# Approximate values from a learned model for known or invented materials

ML-r²SCAN+rVV10 gives amorphous Si0.38Te0.28Se0.34 (remark: a learned potential made the glass) a formation energy per atom (E_form) of -0.18 eV/atom.

ML-r²SCAN+rVV10 predicts that amorphous Zr48Ga32Si20 oxide (remark: a learned potential made the glass) has a formation energy per atom (E_form) of -3.03 eV/atom.

ML-r²SCAN+rVV10 predicts that amorphous Sn0.38Zn0.33P0.29O1.815 (remark: a learned potential made the glass) has a formation energy per atom (E_form) of -1.97 eV/atom.

ML-r²SCAN+rVV10 gives amorphous Al52Hf26Si22 oxide (remark: a learned potential made the glass) a formation energy per atom (E_form) of -3.29 eV/atom.